Estimates for ideal, clean interfaces

| crystal | method | remark | work of separation W_sep [J/m2] |
|---|---|---|---|
| Pm-3m ScPt3(100) on Pna21 CdP2(100) | ML-r2SCAN+rVV10 | this method failed a lab check: work of separation | 2.1 |
| P4/mmm TiAl(101) on Pnma NiSi(001) | ML-r2SCAN+rVV10 | - | 3.5 |
| P63/mmc WB2(0001) on Cmcm SrSn(010) | ML-r2SCAN+rVV10 | - | 1.9 |
| LaCuO3 (11-20) (R-3c) on an ErAuSn (110) (F-43m) substrate | ML-r2SCAN+rVV10 | this method failed a lab check: work of separation | 3.6 |
| AgIn5Se8 (001) (P-42m) on a Ge (110) (Fd-3m) substrate | ML-r2SCAN+rVV10 | - | 0.6 |
| Pm-3m YbIn(111) on P63/mmc Nb2AlC(0001) | ML-r2SCAN+rVV10 | - | 3 |
| Pm-3m BaMoO3(100) on P-43m Cu3NbS4(100) | ML-r2SCAN+rVV10 | this method failed a lab check: work of separation | 1.4 |
| Im-3m V(100) on Fm-3m Cu(110) | ML-r2SCAN+rVV10 | - | 3.5 |